Surrogate-model predictions for possibly hypothetical materials.

Calculations on an amorphous SiO2–HfO2 dielectric stack incorporating a layer of Y–U–O with cation fractions of 75% Y and 25% U with ML-r²SCAN (remark: a learned potential made the glass; this method failed a lab check; the HfO2 is largely crystalline) yield a ΔVth of -0.28 V. Calculations on a film of Bi (0001) on SnO2 (101) (rutile structure) with ML-r2SCAN+rVV10 (remark: this method failed a lab check) yield a work of separation W_sep of 0.7 J/m². Calculations on Pca21 Bi2MoO6(100) on R-3m RbLaO2(10-14) with ML-r2SCAN+rVV10 with HSE06 band edges yield a valence-band offset (film minus the substrate) of -0.5 eV. With ML-HSE06 + SOC, we obtain for GaAs0.75Sb0.25/Si on Si(110) (remark: this method failed a lab check) a conduction-band offset (second layer minus the first layer) of -0.1 eV. With an ML model of the study of a defect (r2SCAN+rVV10, against HSE06's band edges), we obtain for the Ru_N defect in Sr3N2 (strontium nitride) (Ia-3, no. 206) (remark: further charges may be stable) a ΔEf of the defect at midgap under optimal growth conditions for its formation of 3.0 eV. With ML-r2SCAN+rVV10 with HSE06 band edges, we obtain for a film of Hf (0001) on YVO4 (110) (zircon structure) an electron Schottky barrier of 0.3 eV. With ML-r2SCAN+rVV10 with HSE06 band edges, we obtain for a film of NiAl (110) on Hf-terminated SrHfO3 (010) (orthorhombic perovskite structure) an electron Schottky barrier of 2.4 eV. Calculations on MgPd4N8 (I4/mmm) with ML-r²SCAN yield a predicted Eg of 0.0 eV. With ML-r2SCAN with HSE06's shift, we obtain for a-Zr23.8W7.1O69 (remark: a learned potential made the glass; this method failed a lab check) a predicted Tauc optical gap of 4.2 eV. Calculations on an amorphous Ca0.7Ga0.3O0.99N0.11/SiGe stack with ML-r2SCAN with hybrid band edges (remark: a learned potential made the glass; this method failed a lab check) yield an electron barrier height of 1.1 eV. With ML-r2SCAN+rVV10, we obtain for an AgC7F3Li6O3Sr4Te(100) slab (P21, no. 4) (from the bulk band edges) an ionization energy of 3.5 eV. With ML-r²SCAN, we obtain for KMo12S26Sc (P-6, no. 174) (temperature: 300) an isotropic average of the lattice thermal conductivity tensor at 300 K without isotopic disorder (phonon Boltzmann equation, r2SCAN meta-GGA) of 6 W m⁻¹ K⁻¹.